Estimates for ideal, clean interfaces

interface between CuAu (101) and ZnWO4 (010)
functional: ML-estimated r2SCAN+rVV10
remark: this method failed a lab check: a work of adhesion's change between two substrates
work of interfacial separation per unit area: 0.8 J m-2

Pd4Se (001) [P-42_1c] deposited on Ta2Se (001) [P4/nmm]
functional: ML-estimated r2SCAN+rVV10
interface separation energy: 1.5 J m-2

Pm-3m Ti3AlC(110) on Cmcm Zr3AlN(001)
functional: ML-estimated r2SCAN+rVV10
interface separation energy: 3.7 J m-2

Nb3Pt (111) [Pm-3n] deposited on PtSe2 (0001) [P-3m1]
functional: ML-estimated r2SCAN+rVV10
interface separation energy: 2.8 J m-2

R-3m PtCoO2(0001) on P-421c Pd4S(001)
functional: ML-estimated r2SCAN+rVV10
interface separation energy: 4.4 J m-2

Zr5Al3C (10-10) [P6_3/mcm] deposited on VN (100) [Fm-3m]
functional: ML-estimated r2SCAN+rVV10
interface separation energy: 2.9 J m-2

Ir4Si5 (001) [P2_1/m] deposited on AgAuF4 (100) [I4/mcm]
functional: ML-estimated r2SCAN+rVV10
remark: this method failed a lab check: work of separation
interface separation energy: 3.8 J m-2

PbS (110) [Fm-3m] deposited on Gd2Ti2O7 (110) [Fd-3m]
functional: ML-estimated r2SCAN+rVV10
interface separation energy: 0.5 J m-2

Sr3SiO5 (100) [P4/ncc] deposited on InPO4 (010) [Cmcm]
functional: ML-estimated r2SCAN+rVV10
interface separation energy: 1.1 J m-2

Ti5Si3 (10-10) [P6_3/mcm] deposited on TbMg (110) [Pm-3m]
functional: ML-estimated r2SCAN+rVV10
interface separation energy: 2.7 J m-2

WTe2 (001) [Pmn2_1] deposited on NaBr (100) [Fm-3m]
functional: ML-estimated r2SCAN+rVV10
remark: this method failed a lab check: work of separation
interface separation energy: 0.2 J m-2

interface between Ba (110) and VSi2 (11−21)
functional: ML-estimated r2SCAN+rVV10
remark: this method has passed no lab check, and failed one on pairs that react
work of interfacial separation per unit area: 1.7 J m-2

interface between Be (0001) and B-terminated ReB2 (0001)
functional: ML-estimated r2SCAN+rVV10
remark: this method has passed no lab check, and failed one on pairs that react
work of interfacial separation per unit area: 2.1 J m-2

interface between CuAu (101) and NbSi2 (0001)
functional: ML-estimated r2SCAN+rVV10
remark: this method has passed no lab check, and failed one on pairs that react
work of interfacial separation per unit area: 3 J m-2

GeAsSe (001) [Pnna] deposited on HfO2 (010) [Pbca]
functional: ML-estimated r2SCAN+rVV10
interface separation energy: 0.5 J m-2

PdAs2 (111) [Pa-3] deposited on Mg4Ta2O9 (0001) [P-3c1]
functional: ML-estimated r2SCAN+rVV10
remark: this method failed a lab check: work of separation
interface separation energy: 0.9 J m-2